Estimates, from a fitted model

# ML-estimated fundamental gap [electron volts]; ML-estimated temperature of fusion [kelvin]
BaSbClTe2 | 1.22, 960
Cs0.1Ag0.9GaO2 | 2.54, 1500
BiLi0.8Hg0.2OSe | 1.10, 1000
MnO4PZn | 4.59, 1400
MgGa2PbS5 | 2.73, 1200
ZnGa1.94Be0.06S4 | 3.62, 1500
Mg2TaBO6 | 4.95, 1900
KSn2Se4 | 1.56, 840
K1.25Bi7.25In0.175Pb3.325Se15 | 0.52, 1000
Al2PbS4 | 2.81, 1300
LiZnAsS4 | 2.60, 930
CsAlSn2Se6 | 2.11, 1000
F32In6OSr8 | 7.13, 1400
Cs9Rb2Bi3SCl24 | 2.78, 820
Cd2PrSbSi2P4 | 1.06, 1300
PrTeBr | 1.70, 1400